Surrogate-model predictions

{"compound": "Pt2Ge3 (100) deposited on CoSn2 (101)", "method": "ML-estimated r2SCAN+rVV10", "work of separation [J/m²]": 2.2}
{"compound": "BaPd (010) deposited on HfPdSn (110)", "method": "ML-estimated r2SCAN+rVV10", "remark": "this method failed a lab check: work of separation", "work of separation [J/m²]": 1.8}
{"compound": "Cu3Au (111) deposited on YZn (111)", "method": "ML-estimated r2SCAN+rVV10", "work of separation [J/m²]": 3.2}
{"compound": "ZrS (001) deposited on Co3O4 (100)", "method": "ML-estimated r2SCAN+rVV10", "remark": "this method failed a lab check: work of separation", "work of separation [J/m²]": 2.6}
{"compound": "Fm-3m TiN(100) on C2/m BaBiO3(111)", "method": "ML-estimated r2SCAN+rVV10", "remark": "this method failed a lab check: work of separation", "work of separation [J/m²]": 2.8}
{"compound": "Ni2In3 (10-10) deposited on TiN (100)", "method": "ML-estimated r2SCAN+rVV10", "work of separation [J/m²]": 1.4}
{"compound": "MnGa (001) deposited on ThN (100)", "method": "ML-estimated r2SCAN+rVV10", "work of separation [J/m²]": 2.2}
{"compound": "P-421c Pd4Se(001) on I41/a CaZnF4(001)", "method": "ML-estimated r2SCAN+rVV10", "remark": "this method failed a lab check: work of separation", "work of separation [J/m²]": 0.7}
{"compound": "Mo (100) deposited on Cu (110)", "method": "ML-estimated r2SCAN+rVV10", "work of separation [J/m²]": 3.9}
{"compound": "Cmcm HfSi2(021) on P63/mmc CrSb(0001)", "method": "ML-estimated r2SCAN+rVV10", "work of separation [J/m²]": 2.7}
{"compound": "VN (100) deposited on ZnAl2Se4 (001)", "method": "ML-estimated r2SCAN+rVV10", "remark": "this method failed a lab check: work of separation", "work of separation [J/m²]": 0.9}
{"compound": "CuScO2 (10-10) deposited on BaPdS2 (110)", "method": "ML-estimated r2SCAN+rVV10", "work of separation [J/m²]": 0.5}